Formula	Symmetry	Case	Method	Remark	E_f(q = +2, EF = E_VBM) [eV]
Ag1 Ba1 F1 Se1	#129	silver-site nickel, under the most favorable growth conditions for the defect	ML-r2SCAN with HSE06 band edges	further charges may be stable	0.1
α-lithium oxide	-	lithium-site gold, under the most favorable growth conditions for the defect	ML-r2SCAN with HSE06 band edges	further charges may be stable	-0.1
Cs1 Mg1 P3 Zn3	#25	magnesium antisite on the phosphorus site, under the most favorable growth conditions for the defect	ML-r2SCAN+rVV10 with HSE06 band edges	further charges may be stable	1.5
Ba3 O12 Sr1 W2 Zn2	#160	missing barium atom, under the most favorable growth conditions for the defect	ML-r2SCAN with HSE06 band edges	further charges may be stable	2.4